# Approximate values from a learned model for possibly hypothetical materials

We ran ML-r2SCAN on Sn0.43W0.05N0.44H0.08 glass (2.879 g/cm3) (remark: a learned potential made the glass) and found that its static relative permittivity ε_r is 20.

We ran ML-r²SCAN+rVV10 with HSE06 band edges on Ir(111)/BP(110) and found that its φ_Bn is 1.4 eV.